Estimated by a model fitted to DFT

{"formula": "MgPd(110)/barium disilicate (100)", "xc": "ML-estimated r2SCAN+rVV10", "remark": "this method failed a lab check: work of separation", "work of separation W_sep [J/m^2]": 0.7}
{"formula": "technetium(101̄1)/beryllium oxide (101̄0)", "xc": "ML-estimated r2SCAN+rVV10", "remark": "this method failed a lab check: work of separation", "work of separation W_sep [J/m^2]": 1.5}
{"formula": "iridium(001)/ruthenium dioxide (100)", "xc": "ML-estimated r2SCAN+rVV10", "remark": "this method has passed no lab check, and failed one on pairs that react", "work of separation W_sep [J/m^2]": 2.9}
{"formula": "silver thioarsenite (112̄0)/titanium dioxide (110) (P4₂/mnm)", "xc": "ML-estimated r2SCAN+rVV10", "work of separation W_sep [J/m^2]": 0.6}
{"formula": "aluminum(111)/dinickel boride (211)", "xc": "ML-estimated r2SCAN+rVV10", "work of separation W_sep [J/m^2]": 3.8}
{"formula": "copper(111)/KYS₂(101̄4)", "xc": "ML-estimated r2SCAN+rVV10", "remark": "this method failed a lab check: work of separation", "work of separation W_sep [J/m^2]": 0.8}
{"formula": "Fm-3m BaTe(100) on P4/mmm K2PdCl4(201)", "xc": "ML-estimated r2SCAN+rVV10", "work of separation W_sep [J/m^2]": 0.2}
{"formula": "cobalt(0001)/vanadium carbide (110)", "xc": "ML-estimated r2SCAN+rVV10", "remark": "this method has passed no lab check, and failed one on pairs that react", "work of separation W_sep [J/m^2]": 4.7}